Estimates from a network trained on simulations for possibly hypothetical materials

When Ni(001) on OsB2(110) (ruthenium diboride structure) is calculated with ML-r2SCAN+rVV10 (remark: this method failed a lab check), the work of separation (WoS) is 4.57 J m-2.
We ran ML-r2SCAN+rVV10 on Ca(111) bonded to Ti-terminated Ti2GaC(0001) (211 MAX structure) (remark: this method failed a lab check) and found that its work of separation (WoS) is 2.19 J m-2.
We ran ML-r2SCAN+rVV10 on Os(0001) bonded to Ta-terminated TaB2(0001) (aluminium diboride structure) (remark: this method failed a lab check) and found that its work of separation (WoS) is 6.41 J m-2.
We ran ML-r2SCAN+rVV10 on Mo(110) bonded to Ti-terminated Ti2AlC(0001) (211 MAX structure) (remark: this method failed a lab check) and found that its work of separation (WoS) is 5.19 J m-2.